Surrogate-model predictions

According to ML-hybrid DFT (HSE06), chlorine incorporated on the nitrogen sublattice next to the hydrogen interstitial in gallium nitride has a pairing energy (positive if bound) for Cl(N)^{••} + H(i)^{•} → (Cl(N)–H(i))^{•••} of -0.79 eV.
At the ML-estimated hybrid DFT (HSE06) level, scandium incorporated on the silicon sublattice next to the cobalt interstitial in 4H-silicon carbide shows a pairing energy (positive if bound) for Sc(Si)′ + Co(i)^{×} → (Sc(Si)–Co(i))′ of 0.58 eV.
According to ML-hybrid DFT (HSE06), the beryllium interstitial next to the iron interstitial in hexagonal boron nitride (remark: shallow levels aren't counted) has a (2+/3+) triple donor level above the valence band of 1.38 eV.
At the estimated hybrid DFT (HSE06) level, Y on Al's site next to interstitial O in wurtzite AlN in P63mc shows a pairing energy (positive if bound) for p-type limit, E_F = E_v of 0.47 eV.
According to estimated hybrid DFT (HSE06), a vacancy of C next to interstitial F in C in Fd-3m (remark: shallow levels aren't counted) has a (3-/2-) triple acceptor level above the valence band of 4.9 eV.
At the surrogate hybrid DFT (HSE06) level, carbon incorporated on the oxygen sublattice next to cadmium incorporated on the gallium sublattice in monoclinic gallium oxide shows a pairing energy (positive if bound) for C(O)^{••••} + Cd(Ga)′ → (C(O)–Cd(Ga))^{•••} of 2.03 eV.
At the ML-hybrid DFT (HSE06) level, the cobalt interstitial next to the vanadium interstitial in silicon (remark: shallow levels aren't counted) shows a (0/1+) donor level above the valence band of 0.75 eV.
At the ML-predicted hybrid DFT (HSE06) level, arsenic incorporated on the silicon sublattice next to the lithium interstitial in sinoite (disilicon dinitride oxide) shows a pairing energy (positive if bound) for neutral pair from neutral constituents of 3.93 eV.
At the ML-estimated hybrid DFT (HSE06) level, Ga on Ge's site next to interstitial N in diamond-cubic Ge in Fd-3m (remark: shallow levels aren't counted) shows a (1-/0) acceptor level above the valence band of 0.7 eV.
According to estimated hybrid DFT (HSE06), Ba on Hf's site next to Re on Hf's site in monoclinic HfO2 in P21/c (remark: shallow levels aren't counted) has a (2+/3+) triple donor level below the conduction band of 5.06 eV.
At the ML-hybrid DFT (HSE06) level, S on O's site next to a vacancy of Ti in tetragonal SrTiO3 in I4/mcm (remark: shallow levels aren't counted) shows a (4-/2-) transition level above the valence band of 2.03 eV.
At the ML-predicted hybrid DFT (HSE06) level, beryllium incorporated on the gallium sublattice next to tellurium incorporated on the arsenic sublattice in gallium arsenide shows a pairing energy (positive if bound) for neutral pair from neutral constituents of 1.83 eV.
According to ML-hybrid DFT (HSE06), lanthanum incorporated on the zirconium sublattice next to tin incorporated on the zirconium sublattice in monoclinic zirconia in P21/c (remark: shallow levels aren't counted) has a (3-/1-) transition level above the valence band of 4.4 eV.
At the surrogate hybrid DFT (HSE06) level, cadmium incorporated on the aluminum sublattice next to yttrium incorporated on the aluminum sublattice in θ-alumina shows a pairing energy (positive if bound) for Cd(Al)′ + Y(Al)^{×} → (Cd(Al)–Y(Al))′ of 0.05 eV.
According to ML-predicted hybrid DFT (HSE06), Lu on Si's site next to N on O's site in α-quartz SiO2 in P3221 has a pairing energy (positive if bound) for neutral pair from neutral constituents of 1.59 eV.
At the ML-hybrid DFT (HSE06) level, magnesium incorporated on the gallium sublattice next to tungsten incorporated on the gallium sublattice in gallium phosphide shows a pairing energy (positive if bound) for Mg(Ga)′ + W(Ga)^{×} → (Mg(Ga)–W(Ga))′ of 0.1 eV.
At the ML-predicted hybrid DFT (HSE06) level, Re on Hf's site next to Si on Zr's site in HfZrO4 in Pc (an ordered alloy) (remark: shallow levels aren't counted) shows a (5-/4-) transition level above the valence band of 5.43 eV.
According to surrogate hybrid DFT (HSE06), gold incorporated on the silicon sublattice next to nitrogen incorporated on the germanium sublattice in zincblende SiGe (an ordered alloy) (remark: shallow levels aren't counted) has a (2-/1-) double acceptor level above the valence band of 0.97 eV.
According to ML-hybrid DFT (HSE06), Al on Ge's site next to Ti on Ge's site in α-quartz GeO2 in P3121 has a pairing energy (positive if bound) for Al(Ge)^{×} + Ti(Ge)^{×} → (Al(Ge)–Ti(Ge))^{×} of 0.21 eV.
At the ML-hybrid DFT (HSE06) level, carbon incorporated on the silicon sublattice next to cadmium incorporated on the silicon sublattice in beta-silicon nitride shows a pairing energy (positive if bound) for p-type limit, E_F = E_v of 1.36 eV.